Surrogate-model predictions for possibly hypothetical materials (not first-principles results).

Crystal  Symmetry  System  Functional  Remark  Result
amorphous Al41Ti35Ta24 oxide  -  -  ML-r2SCAN+rVV10  a learned potential made the glass  formation energy per atom -3.18 eV per atom
Ag<sub>2</sub>Pt<sub>3</sub>(0001)  R-3m  -  ML-RPBE  -  adsorption energy of atomic hydrogen at the GGA-RPBE level 0.07 eV
PSe<sub>2</sub>(001)  C2/m  from the bulk band edges  ML-HSE  -  E<sub>vac</sub> − E<sub>VBM</sub> 5.18 eV
YSb (yttrium antimonide)  Fm-3m  -  ML-r2SCAN+rVV10  -  α<sub>V</sub>/3 at 300 K 9.7 10⁻⁶/K